Estimates for ideal, clean interfaces

cubic Cr₃Si(100) covered by tetragonal MoSi₂(001) by ML-predicted r2SCAN+rVV10 -> W_sep 4.28 J/m2
tetragonal CdZnTe₂(100) [zincblende (110)] covered by rhombohedral CsICl₂(101̄1) by ML-predicted r2SCAN+rVV10 -> W_sep 0.51 J/m2